Estimates for ideal, clean interfaces

Formula & Functional & Remark & Work of separation [J/m²] \\
\hline
orthorhombic Zr$_{3}$AlN(001) deposited on hexagonal LiO(10$\bar{1}$2) & ML-predicted r2SCAN+rVV10 & this method failed a lab check: work of separation & 6.86 \\
cubic Co$_{2}$MnGe(100) deposited on rhombohedral Ba$_{3}$Nb$_{2}$O$_{8}$(01$\bar{1}$2) & ML-predicted r2SCAN+rVV10 & this method failed a lab check: work of separation & 1.01 \\
tetragonal MnPt(001) deposited on tetragonal Ba$_{2}$SnO$_{4}$(001) & ML-predicted r2SCAN+rVV10 & this method failed a lab check: work of separation & 1.11 \\
rhombohedral Sb$_{2}$TeSe$_{2}$(0001) deposited on rhombohedral RbHoSe$_{2}$(11$\bar{2}$0) & ML-predicted r2SCAN+rVV10 & - & 0.3 \\